Estimates for ideal, clean interfaces

## Cmcm CaPtO$_{3}$(011)/P6$_{3}$mc KSnAs(10-10) junction
surrogate r2SCAN+rVV10 results
work of separation: 1.6 J/m²

## R-3m YOF(0001)/Cccm SrGa$_{2}$Te$_{4}$(010) junction
surrogate r2SCAN+rVV10 results
work of separation: 0.3 J/m²

## P-6m2 MoP(10-10)/Immm K$_{2}$PtS$_{2}$(001) junction
surrogate r2SCAN+rVV10 results
remark: this method failed a lab check: work of separation
work of separation: 0.5 J/m²

## P6/mmm MgB$_{2}$(10-11)/Fm-3m LaSe(100) junction
surrogate r2SCAN+rVV10 results
work of separation: 1.3 J/m²

## C2/m Hf$_{2}$Te(001)/P6$_{3}$/mmc AuSn(0001) junction
surrogate r2SCAN+rVV10 results
work of separation: 1.4 J/m²

## Fd-3m YRh$_{2}$(110)/I4/m Hf$_{5}$Te$_{4}$(110) junction
surrogate r2SCAN+rVV10 results
work of separation: 2.3 J/m²

## P4$_{2}$/mnm IrO$_{2}$(100)/Fm-3m Ni(110) junction
surrogate r2SCAN+rVV10 results
work of separation: 3.1 J/m²

## P6/mmm ThIr$_{5}$(10-10)/Pm-3m ZrIr$_{3}$(110) junction
surrogate r2SCAN+rVV10 results
work of separation: 4.4 J/m²